LaAl₃Cr₄NiPbO₁₃ in C2/m; ML-DFT-r2SCAN; shear modulus: 94 GPa
RbCuO₂ in Pmmm; ML-r²SCAN+rVV10; shear modulus: 26.6 GPa
Pd₄CoAu in C2/c; ML-DFT-r2SCAN; shear modulus: 48.0 GPa
Ti₅Ga₅Pd₅Rh₂Au₃ in P4/mmm; ML-DFT-r2SCAN; shear modulus: 35.5 GPa
Y6PtAg5 in Cmmm; ML-DFT-r2SCAN; shear modulus: 30.3 GPa
BiSc2IrO8 in Cmmm; ML-DFT-r2SCAN; shear modulus: 80 GPa
Zr₂VN₃ in Immm; ML-DFT-r2SCAN; shear modulus: 160 GPa
Zr₆SnBi₂ in P6̄2m; ML-DFT-PBEsol; shear modulus: 45.3 GPa
Tl₂ZnB₂O₅ in P1; ML-r²SCAN+rVV10; shear modulus: 13.0 GPa
Zr₃InIr₅ in P6̄m2; ML-DFT-r2SCAN; shear modulus: 73 GPa
Ti₄CuP₃ in P6₃/mmc; ML-DFT-r2SCAN; shear modulus: 77 GPa
CaBiMn₂O₆ in Pmn2₁; ML-r²SCAN+U; shear modulus: 78 GPa
ScHO₃ in Fd3̄m; ML-DFT-r2SCAN; shear modulus: 60 GPa
TiMn₈Ga₃SiNi₃ in R3m; ML-DFT-r2SCAN; shear modulus: 58 GPa
Nb₃WB₄ in Pm; ML-DFT-r2SCAN; shear modulus: 211 GPa
HfMo₂O₆ in Pbcn; ML-DFT-r2SCAN; shear modulus: 92 GPa